Estimates, from a fitted model

# ML-estimated mean atomic volume [Å³ per atom]; ML-estimated bulk modulus B [gigapascals]; ML-estimated formation enthalpy [eV/at.]
Ge6H2O2NIBr2: 21.9 19 -0.58
Zr0.88Ti0.12S3 [P21/m]: 20.4 45 -1.5
Tb3B5S12: 18.20 71 -1.2
Na3In2Ag3F12: 14.23 51 -2.3
NdErSe3: 25.6 70 -2.1
Na2Rh2Sb2O [I4/mmm]: 19.34 60 -0.8
CAsH3Cl9NO: 20.4 9 -0.52
S24Si7SrTm6: 22.2 50 -1.5